Predictions of a model fitted to DFT for materials that may not exist.

ML-r2SCAN+rVV10 run on Pnma LaAsTe(101) on R-3m B(01-12), fit 4 (remark: this method failed a lab check) finished: interface separation energy = 1.64 J/m2
ML-r2SCAN run on amorphous HfO2–largely disordered Sr3V interface (remark: a learned potential made the glass) finished: ideal work of separation with unrelaxed surfaces = 3.10 J/m2
ML-r2SCAN+rVV10 run on CaY2Te4 (P2/m) finished: elastic shear modulus = 23.7 GPa
ML-r2SCAN run on Rh2BiTe(0001) (P-6m2) finished: workfunction = 4.64 eV
ML-r2SCAN+rVV10 run on Cs2SrCaBr6 (Fm-3m) finished: average electron effective mass = 0.34 m₀
ML-r2SCAN+rVV10 run on amorphous Si12Se78S10 (remark: a learned potential made the glass) finished: ΔE_form = -0.09 eV/atom
ML-r2SCAN+rVV10 run on CdZn3BiSb7 (P21) finished: hole effective mass mh* = 0.38 m₀
ML-r2SCAN with HSE06 band edges run on Sr7NdGe6O20 (I4mm), point defect V_O, optimal growth conditions for forming the defect (remark: further charges may be stable) finished: formation energy with the Fermi level at midgap = 0.81 eV
ML-r2SCAN+rVV10 run on Ge0.21Sb0.27Te0.52 glass (remark: a learned potential made the glass) finished: E = 24.0 GPa
ML-r2SCAN run on Ba7Ga7Pd9 (C2/c) finished: Drude plasma energy ħΩ_p = 2.18 eV
ML-r2SCAN with HSE06 band edges run on Ca4Ta2O9 (P21/c), point defect Li_Ca (remark: further charges may be stable) finished: acceptor ionization energy (0/-) = 1.23 eV
ML-r2SCAN+rVV10 run on Cs2Y2US6 (C2/m) finished: average electron effective mass = 8.9 m₀